Fe5Lu3O12 (room temperature) — ML-estimated room-temperature thermal conductivity: 9.1 W m⁻¹ K⁻¹

K2Ni4P3.8As0.2O15 (room temperature) — ML-estimated energy gap: 4.05 electronvolts

Mo16Nd3P16 (room temperature) — ML-estimated room-temperature thermal conductivity: 18.7 W m⁻¹ K⁻¹

Ni2.43Fe0.47Ca0.12Ga1.98Ge0.6Si2.4O12 (room temperature) — ML-estimated bulk modulus: 180 GPa

LaCO3 (room temperature) — ML-estimated enthalpy of formation from the elements: -2.8 eV/atom

S4SbSc (room temperature) — ML-estimated energy gap: 1.78 electronvolts

CeSi4Ti2 (I4/mmm) (room temperature) — ML-estimated lattice constant a: 5.881 Å

EuGeFe (room temperature) — ML-estimated volume per atom: 21.1 Å³ per atom

Nd2Mg3Cu9P7 (room temperature) — ML-estimated volume per atom: 15.83 Å³ per atom

Ni0.99Mn0.01S (room temperature) — ML-estimated energy gap: 0.96 electronvolts

B2CuO7Te (Pbcm) (room temperature) — ML-estimated volume per atom: 10.22 Å³ per atom

B2Eu2GeTe8 (room temperature) — ML-estimated energy gap: 0.15 electronvolts

SiC0.99Sb0.01 (room temperature) — ML-estimated minimum direct gap: 4.79 electron volts

Al3Ca4Yb (room temperature) — ML-estimated Debye temperature: 356 K

GeNa2Te3 (room temperature) — ML-estimated energy gap: 0.87 electronvolts

BiCl5O16V (room temperature) — ML-estimated energy gap: 4.64 electronvolts